Q: What does ML-r²SCAN give for YZr2N (P63/mmc)?
A: The bulk modulus is 104 GPa.

Q: What does ML-r2SCAN+rVV10 with HSE06 band edges give for monolayer GaSe on Re(10-10) (remark: this method failed a lab check)?
A: The electron barrier is 1.1 eV.

Task: estimate the ML-r2SCAN with hybrid band edges result for 4H-SiC with a Mg0.7Nb0.3O1.45 overlayer (remark: a learned potential made the glass; this method failed a lab check).
Answer: electron barrier 0.0 eV

Task: estimate the ML-r2SCAN+rVV10 result for C15H8O7S (P-1).
Answer: hole mass 7 m_e

Q: What does ML-r²SCAN give for InGaP2(001) with a Sc5Si3 overlayer?
A: The interface energy is -0.8 J/m².

Task: estimate the ML-HSE06 result for Nb3Se3S (P63/m).
Answer: estimated band gap 0.0 eV

Task: estimate the ML-r2SCAN+rVV10 result for Cmc21 SrBi2Ta2O9(100) on P41212 Ti5Si4(001) (remark: this method failed a lab check).
Answer: work of separation 3.3 J/m²

Task: estimate the ML-HSE06+SOC result for the Sn0.125Ge0.875/Ge0.6875Si0.3125 interface on a (001) Si substrate (remark: this method failed a lab check).
Answer: hole barrier from the first layer into the second 0.6 eV